Approximate values from a learned model for known or invented materials (not calculations).

We ran ML-PBEsol on trigonal CaMg₃Si₂Fe₂ in P3m1 and found that its shear modulus is 35.8 GPa.

We ran ML-r2SCAN+rVV10 on Li2TiSe3 in C2/m and found that its shear modulus is 33.0 GPa.

We ran ML-r2SCAN+rVV10 on orthorhombic CuAs₄Se₄I in Cmce and found that its shear modulus is 9.3 GPa.

When tetragonal GaCo₈La₃ in P4₂/mmc is calculated with ML-r2SCAN, the shear modulus is 23.6 GPa.